Machine-learning estimates, not calculations

[ML-estimated r2SCAN+rVV10] GaSb(110) (F-43m)/MgTe2O5(110) (Pbcn) interface: work of separation = 0.54 J/m^2
[ML-estimated r2SCAN+rVV10] I41/amd YSi2(001) on Pbca ZnAs(010) (remark: this method failed a lab check: work of separation): work of separation = 1.11 J/m^2
[ML-estimated r2SCAN+rVV10] MgAu(100) (Pm-3m)/TiSi2(010) (Cmcm) interface: work of separation = 2.4 J/m^2
[ML-estimated r2SCAN+rVV10] TiSe2(0001) (P-3m1)/Li2Te(110) (Fm-3m) interface (remark: this method failed a lab check: work of separation): work of separation = 0.3 J/m^2
[ML-estimated r2SCAN+rVV10] WC(10-11) (P-6m2)/BiNbO4(010) (Pnna) interface (remark: this method failed a lab check: work of separation): work of separation = 1.23 J/m^2
[ML-estimated r2SCAN+rVV10] I4/m Ti4O5(100) on Fm-3m Ag(100): work of separation = 1.55 J/m^2
[ML-estimated r2SCAN+rVV10] MgB4(100) (Pnma)/RbNdSe2(0001) (R-3m) interface: work of separation = 0.56 J/m^2
[ML-estimated r2SCAN+rVV10] Ag(111) (Fm-3m)/CuInS2(110) (I-42d) interface (remark: this method failed a lab check: work of separation): work of separation = 1.07 J/m^2
[ML-estimated r2SCAN+rVV10] Ag(110) (Fm-3m)/HoRh(111) (Pm-3m) interface: work of separation = 2.6 J/m^2
[ML-estimated r2SCAN+rVV10] Ti8Se3(001) (C2/m)/CdCl2(0001) (R-3m) interface (remark: this method failed a lab check: work of separation): work of separation = 1.04 J/m^2
[ML-estimated r2SCAN+rVV10] TaAs2(20-1) (C2/m)/YbHg(100) (Pm-3m) interface: work of separation = 2.63 J/m^2
[ML-estimated r2SCAN+rVV10] LaCu2(10-11) (P6/mmm)/LaH2(111) (Fm-3m) interface: work of separation = 1.33 J/m^2
[ML-estimated r2SCAN+rVV10] PrH2(111) (Fm-3m)/InF3(0001) (R-3c) interface (remark: this method failed a lab check: work of separation): work of separation = 2.16 J/m^2
[ML-estimated r2SCAN+rVV10] V3S(110) (I-42m)/CrSb(10-10) (P63/mmc) interface: work of separation = 2.01 J/m^2
[ML-estimated r2SCAN+rVV10] P63/mmc Co(10-10) on P63mc GaN(10-10) (remark: this method failed a lab check: work of separation): work of separation = 2.17 J/m^2
[ML-estimated r2SCAN+rVV10] P6/mmm ThNi2(0001) on Fm-3m ScS(100): work of separation = 2.23 J/m^2
[ML-estimated r2SCAN+rVV10] CdCN2(11-20) (R-3m)/C(110) (Fd-3m) interface: work of separation = 1.33 J/m^2
[ML-estimated r2SCAN+rVV10] LaMg2(111) (Fd-3m)/MgAu(111) (Pm-3m) interface: work of separation = 2.33 J/m^2
[ML-estimated r2SCAN+rVV10] MoO2(10-1) (P21/c)/YPt3(111) (Pm-3m) interface: work of separation = 1.87 J/m^2
[ML-estimated r2SCAN+rVV10] Ta4AlC3(0001) (P63/mmc)/Nb3Sn(100) (Pm-3n) interface: work of separation = 4.28 J/m^2
[ML-estimated r2SCAN+rVV10] Nb(100) (Im-3m)/SrPd5(10-10) (P6/mmm) interface: work of separation = 5.03 J/m^2
[ML-estimated r2SCAN+rVV10] Pm-3m RuAl(100) on R-3m NaInS2(10-11) (remark: this method failed a lab check: work of separation): work of separation = 2.46 J/m^2
[ML-estimated r2SCAN+rVV10] GaSb(110) (F-43m)/KBr(100) (Fm-3m) interface: work of separation = 0.16 J/m^2
[ML-estimated r2SCAN+rVV10] Pa-3 PdAs2(100) on P-3m1 SrMg2N2(0001) (remark: this method failed a lab check: work of separation): work of separation = 1.2 J/m^2